ML estimates for possibly hypothetical materials:

Calculations on gallium-germanium-tellurium-sulfur glass (4 at.% Ga, 13 at.% Ge, 18 at.% Te and 65 at.% S) with ML-HSE06 (remark: a learned potential made the glass) yield a predicted gap without tail states of 2.09 eV.
Calculations on amorphous Be37Si28Y18Ta17 oxide with ML-r2SCAN (remark: a learned potential made the glass) yield a predicted bandgap energy with band tails included of 4.06 eV.
With ML-r2SCAN, we obtain for Si₂₇.₃Y₁₁.₇O₃₈.₄N₂₂.₆ glass (remark: a learned potential made the glass) a predicted bandgap energy with band tails included of 3.57 eV.
Calculations on Si₂₅.₅Al₇.₉Sr₄.₁O₅₃.₈N₈.₈ glass with ML-r2SCAN (remark: a learned potential made the glass) yield a predicted bandgap energy with band tails included of 3.86 eV.
With ML-HSE06, we obtain for Mg₂₅.₆Si₁₇.₂Ti₁.₃O₄₁.₈N₁₃.₉ glass (remark: a learned potential made the glass) a predicted bandgap energy with band tails included of 4.01 eV.
With ML-HSE06, we obtain for (Ga₀.₃₅La₀.₃₃Y₀.₃₂)₂O₃ glass (remark: a learned potential made the glass) a predicted bandgap energy with band tails included of 4.78 eV.
Calculations on amorphous S13Se87 with ML-HSE06 (remark: a learned potential made the glass) yield a predicted gap without tail states of 2.31 eV.
With ML-r2SCAN, we obtain for Si-Sr-Al-O glass (cation ratio Si:Sr:Al = 64:23:13) (remark: a learned potential made the glass) a predicted bandgap energy with band tails included of 4.40 eV.
With ML-HSE06, we obtain for germanium-silicon-tellurium glass (10 at.% Ge, 19 at.% Si and 71 at.% Te) (remark: a learned potential made the glass) a predicted gap without tail states of 1.50 eV.
Calculations on Si₁₇.₇Y₁₂.₇Mg₁₀.₇O₄₆.₅N₁₂.₄ glass with ML-HSE06 (remark: a learned potential made the glass) yield a predicted bandgap energy with band tails included of 4.41 eV.
With ML-r2SCAN, we obtain for Ta₁₅.₄Si₁₂Y₆.₉O₅₁.₂N₁₄.₅ glass (remark: a learned potential made the glass) a predicted bandgap energy with band tails included of 2.92 eV.
Calculations on Si₂₆.₆Ta₆.₂O₆₃.₈N₃.₄ glass with ML-HSE06 (remark: a learned potential made the glass) yield a predicted bandgap energy with band tails included of 4.35 eV.